Surrogate-model predictions

compound  space group  system  method  remark  result
diamond (C)  -  first-neighbour pair formed by F on the C sublattice and one H atom in an interstitial position  surrogate HSE06  shallow levels aren't counted  position of the +1/0 level above the VBM 2.31 eV
baddeleyite (ZrO2)  -  Si on O's site next to interstitial N  ML-predicted HSE06  -  binding energy with the Fermi level at the host's own trapped hole's level -2.62 eV
beta-Si3N4  -  complex of a Li interstitial and a Mn interstitial  ML-predicted HSE06  -  binding energy with the Fermi level at the conduction band's bottom 0.45 eV
tetragonal SrTiO3  I4/mcm  Mo on Sr's site next to Na on Sr's site  ML-predicted HSE06  -  binding energy (attraction positive) for Mo_Sr(+2) + Na_Sr(-1) → Mo_Sr–Na_Sr(+1) 0.06 eV
monoclinic HfO2  P21/c  Be_Hf-N_O complex  estimated HSE06  -  binding energy of the complex formed via Be_Hf(-2) + N_O(-1) → Be_Hf–N_O(-3) -0.58 eV
zinc-blende GaAs  F-43m  nearest-neighbour configuration of Ta substituting for Ga and a single Y atom replacing Ga  ML-predicted HSE06  -  stabilization energy of the pair in Ta_Ga(0) + Y_Ga(0) → Ta_Ga–Y_Ga(0) 0.11 eV
Hf0.5Zr0.5O2 in hafnia's polar orthorhombic form, with Hf and Zr in alternate (001) planes  -  Zr_Hf substitutional defect next to a single Sc atom replacing Hf  ML-estimated HSE06  -  neutral complex dissociation energy 0.03 eV
theta-Al2O3  C2/m  single Ge atom replacing Al adjacent to the Zr_Al substitutional defect  surrogate HSE06  -  fixed-charge binding energy (q = +2) -0.48 eV